Estimates for ideal, clean interfaces

Calculations on P6/mmm YB2(10-11) on a Pm-3m Ca3SnO(100) substrate with ML-predicted r²SCAN+rVV10 (remark: this method failed a lab check: work of separation) yield a W_sep of 1.27 J/m^2. With ML-predicted r²SCAN+rVV10, we obtain for P-3m1 TiTe2(0001) on a C2/c ZrMo2O8(20-1) substrate (remark: this method failed a lab check: work of separation) a W_sep of 0.23 J/m^2. With ML-predicted r²SCAN+rVV10, we obtain for Cmcm InBr(010) on a R-3m TlBiTe2(10-14) substrate a W_sep of 0.39 J/m^2. Calculations on I4/mmm TiH2(101) on a R-3c LaCuO3(11-20) substrate with ML-predicted r²SCAN+rVV10 yield a W_sep of 3.51 J/m^2. With ML-predicted r²SCAN+rVV10, we obtain for Pnma Ru4Si3(001) on a Fm-3m HfN(100) substrate a W_sep of 3.17 J/m^2. With ML-predicted r²SCAN+rVV10, we obtain for P63/mmc Zr(0001) on a Pnma PdSi(111) substrate a W_sep of 3.92 J/m^2. With ML-predicted r²SCAN+rVV10, we obtain for Pa-3 PdAs2(110) on F-43m TiPtGe(100) (remark: this method failed a lab check: work of separation) a W_sep of 2.16 J/m^2. With ML-predicted r²SCAN+rVV10, we obtain for R3m NiS(02-21) on an I41/a BaWO4(001) substrate (remark: this method failed a lab check: work of separation) a W_sep of 0.44 J/m^2. Calculations on P-6m2 WN(10-10) on a P6/mmm YCu5(11-21) substrate with ML-predicted r²SCAN+rVV10 yield a W_sep of 2.45 J/m^2. Calculations on R-3c GaF3(0001) on an Immm Li2PdO2(001) substrate with ML-predicted r²SCAN+rVV10 yield a W_sep of 0.82 J/m^2. With ML-predicted r²SCAN+rVV10, we obtain for Fd-3m Pd13Te3(100) on I41/amd Mo2N(001) a W_sep of 3.04 J/m^2. With ML-predicted r²SCAN+rVV10, we obtain for R-3c Ga2O3(0001) on Fm-3m Li2O(111) a W_sep of 1.64 J/m^2. Calculations on Fm-3m Xe(111) on a R-3m RbSmS2(0001) substrate with ML-predicted r²SCAN+rVV10 yield a W_sep of 0.12 J/m^2. Calculations on Fd-3m LaPt2(110) on a P6/mmm ZrB2(0001) substrate with ML-predicted r²SCAN+rVV10 yield a W_sep of 4.09 J/m^2. With ML-predicted r²SCAN+rVV10, we obtain for Pm-3m BaMoO3(100) on a Fm-3m Yb(100) substrate a W_sep of 2.16 J/m^2. With ML-predicted r²SCAN+rVV10, we obtain for P4/mmm NbRu(110) on P63/mmc InGaO3(0001) (remark: this method failed a lab check: work of separation) a W_sep of 2.78 J/m^2.